{"formula": "cubic ordered In₀.₁₂₅Ga₀.₈₇₅As", "sg": "F-43m, #216", "case": "substitutional fluorine on the arsenic site (FAs), in the growth regime where the defect forms most readily", "xc": "ML-r²SCAN with HSE06 band edges", "remark": "further charges may be stable", "defect formation energy at mid-gap [eV]": 1.9}